Machine-learning estimates for real and hypothetical materials (not first-principles results):

O6SbScZn2 in R3 by ML-r²SCANh → high-frequency dielectric constant 4.01